ML-HSE06 + SOC predicts that Si0.40625Ge0.59375/Si0.96875Ge0.03125 on Ge(110) (remark: this method failed a lab check) has a conduction band step from Si0.40625Ge0.59375 to Si0.96875Ge0.03125 of -0.36 eV.